{"compound": "CuZn(110)/lanthanum oxychloride (001) (matlockite structure) interface", "method": "ML-r2SCAN+rVV10 with HSE06 band edges", "barrier height Φ_Bn [eV]": 2.13}